Formula, Space group, Case, Method, Remark, Result
a-Fe₇₂Ta₆Si₂₂, -, -, ML-DFT-r2SCAN, a learned potential made the glass, volumetric mass density 7.79 g/cm^3
TiN(001) on PtCoO2(01−12) (delafossite structure), -, -, ML-r2SCAN+rVV10, this method failed a lab check, W_sep 2.16 J/m2
"AgTaO₃/AgNbO₃, strained to LSAT (001)", -, -, an ML model of a dielectric-dependent hybrid + SOC, this method failed a lab check, conduction-band edge of AgNbO₃ above that of AgTaO₃ -0.82 eV
La₄VMo₇P₈C₄, "Amm2, No. 38", -, ML-DFT-r2SCAN, -, bulk modulus 153 GPa
Ta₃CuTl₃, "C2/m, No. 12", -, ML-DFT-r2SCAN, -, formation energy 0.21 eV per atom
BaAgSeF, P4/nmm, "Ho dopant on an Ag site, in the growth limit that most favours this defect", ML-r2SCAN with HSE06 band edges, further charges may be stable, formation energy (E_F = E_g/2) 3.04 eV
V4InGeN2, P-6m2, -, ML-DFT-r2SCAN, -, formation energy -0.75 eV per atom
Ca2Tl2As, R-3m, "neutral Tl vacancy, Tl-rich", ML-DFT-r2SCAN, -, ΔE_f 0.58 eV